Machine-learning estimates, not calculations

[ML-predicted r²SCAN+rVV10] Cu(001) on B-ended Ta2B(001) (CuAl2 structure) (remark: this method has passed no lab check, and failed one on pairs that react): work of separation = 3.9 J/m²
[ML-predicted r²SCAN+rVV10] Y2BiO2(101) (I4/mmm)/Ru(0001) (P6_3/mmc) interface: work of separation = 1.9 J/m²
[ML-predicted r²SCAN+rVV10] Ni(100) (Fm-3m)/CaHCl(001) (P4/nmm) interface (remark: this method failed a lab check: work of separation): work of separation = 0.5 J/m²
[ML-predicted r²SCAN+rVV10] I-42m V3S(101) on F-43m BeS(110) (remark: this method failed a lab check: work of separation): work of separation = 1.4 J/m²
[ML-predicted r²SCAN+rVV10] Fm-3m LiI(100) on Pm-3m Ca3BiN(100): work of separation = 0.7 J/m²
[ML-predicted r²SCAN+rVV10] CuSe2(001) (Pnnm)/W(100) (Im-3m) interface: work of separation = 3.8 J/m²
[ML-predicted r²SCAN+rVV10] Cmcm ScGe(001) on Pnma Cr3C(011): work of separation = 3.5 J/m²
[ML-predicted r²SCAN+rVV10] Mo2B(001) (I4/mcm)/Li(110) (Im-3m) interface: work of separation = 2.3 J/m²
[ML-predicted r²SCAN+rVV10] Ba3SnO(100) (Pm-3m)/BaF2(111) (Fm-3m) interface (remark: this method failed a lab check: work of separation): work of separation = 0.6 J/m²
[ML-predicted r²SCAN+rVV10] Fm-3m Rh(111) on Fd-3m YPt2(111): work of separation = 4.3 J/m²
[ML-predicted r²SCAN+rVV10] Pm-3m PrHg(100) on Pm-3m BaZrO3(100) (remark: this method failed a lab check: work of separation): work of separation = 1.7 J/m²
[ML-predicted r²SCAN+rVV10] P63/mmc V2AlC(0001) on Pca21 PtGeSe(010) (remark: this method failed a lab check: work of separation): work of separation = 3.1 J/m²
[ML-predicted r²SCAN+rVV10] PdCoO2(01-15) (R-3m)/Nb3Al2C(100) (P4_132) interface: work of separation = 4 J/m²
[ML-predicted r²SCAN+rVV10] MoP2(010) (Cmc2_1)/NbB2(10-11) (P6/mmm) interface: work of separation = 1.6 J/m²
[ML-predicted r²SCAN+rVV10] NdMg2(110) (Fd-3m)/K(110) (Im-3m) interface: work of separation = 0.6 J/m²
[ML-predicted r²SCAN+rVV10] PrPt2(100) (Fd-3m)/Pt3Si(10-1) (C2/m) interface: work of separation = 3.5 J/m²
[ML-predicted r²SCAN+rVV10] Ta2B(101) (I4/mcm)/Ca(110) (Fm-3m) interface: work of separation = 2.2 J/m²
[ML-predicted r²SCAN+rVV10] Pmmn RuB2(110) on P4/mbm Nb3Si2(110): work of separation = 4.4 J/m²
[ML-predicted r²SCAN+rVV10] ScSi(010) (Cmcm)/RbDyS2(10-14) (R-3m) interface (remark: this method failed a lab check: work of separation): work of separation = 1.2 J/m²
[ML-predicted r²SCAN+rVV10] TiRe(100) (Pm-3m)/BaSe(100) (Fm-3m) interface (remark: this method failed a lab check: work of separation): work of separation = 1.5 J/m²
[ML-predicted r²SCAN+rVV10] Pm-3m NbIr3(111) on P42/mnm Ti2N(210): work of separation = 4.7 J/m²
[ML-predicted r²SCAN+rVV10] Fm-3m CoSi2(111) on R-3m NaHoS2(0001) (remark: this method failed a lab check: work of separation): work of separation = 0.7 J/m²
[ML-predicted r²SCAN+rVV10] Nb3B2(111) (P4/mbm)/TiSe(10-10) (P6_3/mmc) interface: work of separation = 2.8 J/m²
[ML-predicted r²SCAN+rVV10] Y5Si3(10-10) (P6_3/mcm)/SnF3(110) (Fm-3m) interface (remark: this method failed a lab check: work of separation): work of separation = 3 J/m²
[ML-predicted r²SCAN+rVV10] I41/amd In2S3(001) on Pnma MoO3(100): work of separation = 0.3 J/m²
[ML-predicted r²SCAN+rVV10] NiSi(001) (Pnma)/ZrO2(100) (Pca2_1) interface (remark: this method failed a lab check: work of separation): work of separation = 1.6 J/m²
[ML-predicted r²SCAN+rVV10] TiS3(10-1) (P2_1/m)/Rb2PtCl6(110) (Fm-3m) interface: work of separation = 0.3 J/m²
[ML-predicted r²SCAN+rVV10] Fe(100) (Im-3m)/ZnSb2O6(100) (P4_2/mnm) interface (remark: this method failed a lab check: work of separation): work of separation = 2.7 J/m²
[ML-predicted r²SCAN+rVV10] P4/mmm MnPt(001) on P42/mnm IrO2(110): work of separation = 3.9 J/m²
[ML-predicted r²SCAN+rVV10] CuCl(100) (F-43m)/SiS2(010) (Ibam) interface: work of separation = 0.4 J/m²
[ML-predicted r²SCAN+rVV10] PdSi(011) (Pnma)/CaAg(001) (Cmcm) interface: work of separation = 2.3 J/m²
[ML-predicted r²SCAN+rVV10] Pm-3m PbTiO3(100) on P43212 Cu2S(101): work of separation = 0.7 J/m²